Machine-learning estimates, not calculations

Within ML-HSE06, the first-neighbour pair formed by Si on the In sublattice and O at an interstitial site in InGaZnO4 [P2/m] (an ordered alloy) is found to have a pair binding energy at total charge +1 of 0.53 eV.
Within ML-predicted HSE06, the F_i-O_i pair in sapphire (Al2O3) is found to have a binding energy (positive if they attract) (F_i(-1) + O_i(0) → F_i–O_i(-1)) of 0.56 eV.
The As_O-O_i complex in α-quartz SiO2 was studied in surrogate HSE06, where its binding energy (positive if they attract) (between neutral defects) equals 3.85 eV.
Within ML-HSE06, an empty Be lattice site adjacent to substitutional Li on the Be site in wurtzite BeO is found to have a binding energy (positive if they attract) (Li_Be(-1) + v_Be(+1) → Li_Be–v_Be(0)) of 1.2 eV.